# Machine-learning estimates for possibly hypothetical materials (not simulated directly)

We ran ML-r2SCAN+rVV10 on 1L-arsenene in contact with TaN(110) and found that its unrelaxed work of separation W_sep is 3.1 J/m^2.
When 1L-SnS₂ in contact with Pt(111) is calculated with ML-r2SCAN+rVV10, the unrelaxed work of separation W_sep is 1.7 J/m^2.
We ran ML-r2SCAN+rVV10 on 1L-ZrS₃ in contact with AuAl₂(111) and found that its unrelaxed work of separation W_sep is 1.8 J/m^2.
We ran ML-r2SCAN+rVV10 on 1L-ZrSe₂ in contact with Ir(111) and found that its unrelaxed work of separation W_sep is 1.4 J/m^2.